Estimates, from a fitted model

Here, GaRhS3 has an ML-estimated band gap of 1.89 electronvolts. Here, ZrGa0.97Ni2Ge0.03 has an ML-estimated characteristic Debye temperature of 290 kelvins. Here, TiSbPt (F-43m) has an ML-estimated volume per atom of 19.3 Å³. Here, LuZn4Ge2Rh has an ML-estimated C44 of 53 gigapascals. Here, Li0.5Cs1.5O [Fm-3m, no. 225] has an ML-estimated rigidity modulus of 6.6 GPa. Here, CaEr2O4 has an ML-estimated band gap of 5.26 electronvolts. Here, CsTi2F7 has an ML-estimated band gap of 5.09 electronvolts. Here, CeSb13 (Fm-3c, no. 226) has an ML-estimated volume per atom of 31 Å³. Here, AuP0.9Nb0.1Se4 (P-1) has an ML-estimated total thermal conductivity of 0.176 W/(m K). Here, CrAsRu has an ML-estimated highest Raman-active frequency of 327 cm⁻¹. Here, Ti6GaSiC4 has an ML-estimated Young modulus of 327 gigapascals. Here, Ag2ZnTe2 has an ML-estimated band gap of 0.99 electronvolts. Here, MgCo3N (space group Pm-3m, no. 221) has an ML-estimated characteristic Debye temperature of 540 kelvins. Here, LuMn has an ML-estimated characteristic Debye temperature of 258 kelvins. Here, Eu5S7 has an ML-estimated formation enthalpy of -2.32 eV/atom. Here, In0.88AgSn0.12O2 has an ML-estimated band gap of 2.63 electronvolts.